| compound | method | remark | result |
|---|---|---|---|
| a-Ga–Ge–Si–Sb–Se (29 at.% Ga, 15 at.% Ge, 11 at.% Si, 29 at.% Sb and 16 at.% Se) | ML-HSE06 | a learned potential made the glass | predicted gap without tail states 1.59 eV |
| amorphous Si55Y23Al22 oxynitride with 11% N | ML-HSE06 | a learned potential made the glass | predicted E_gap (incl. tail states) 4.96 eV |
| a-LaSiTaON (21.8 at.% La, 10.5 at.% Si, 5.3 at.% Ta, 53 at.% O and 9.4 at.% N) | ML-r2SCAN | a learned potential made the glass | predicted E_gap (incl. tail states) 3.46 eV |
| a-Si–Sb–Te–Se (38 at.% Si, 4 at.% Sb, 30 at.% Te and 28 at.% Se) | ML-HSE06 | a learned potential made the glass | predicted gap without tail states 2.09 eV |
| amorphous Sb71Ta29 oxynitride with 40% N | ML-r2SCAN | a learned potential made the glass | predicted E_gap (incl. tail states) 2.07 eV |
| amorphous Si19Se2Te79 | ML-r2SCAN+D3 | a learned potential made the glass | predicted gap without tail states 1.12 eV |
| a-SiTaScON (28 at.% Si, 4.9 at.% Ta, 2.1 at.% Sc, 52 at.% O and 13 at.% N) | ML-HSE06 | a learned potential made the glass | predicted E_gap (incl. tail states) 3.86 eV |
| amorphous lanthanum silicon aluminum oxide (Si/(La+Si+Al) = 0.41, Al/(La+Si+Al) = 0.04) | ML-r2SCAN | a learned potential made the glass | predicted E_gap (incl. tail states) 4.47 eV |